Rough figures, taken from calculations and perturbed at random

crystal; symmetry; case; theory; result
InGaZnO4; P2/m; interstitial H next to interstitial O, an ordered alloy; approximate HSE06 hybrid DFT; double donor level (+/2+) below E_c 2.99 eV
monoclinic HfO2; -; complex of hafnium-site indium and hafnium-site niobium; approximate HSE06 hybrid DFT; donor level (0/+) below E_c 5.74 eV